Machine-learning estimates for possibly hypothetical materials (not first-principles results)

We ran ML-r²SCAN on Y2Pt4AgGe3 (space group #115) and found that its E_f is -0.84 eV per atom.
We ran ML-r²SCAN+rVV10 on ZnAl2Te3Se (space group #1) and found that its E_f is -0.64 eV per atom.
We ran ML-r²SCAN+U on PbCoTiO4 (space group #2) and found that its E_f is -2.13 eV per atom.
We ran ML-r²SCAN+rVV10 on Rb6Mg3Sn2Cl16 (space group #1) and found that its E_f is -2.04 eV per atom.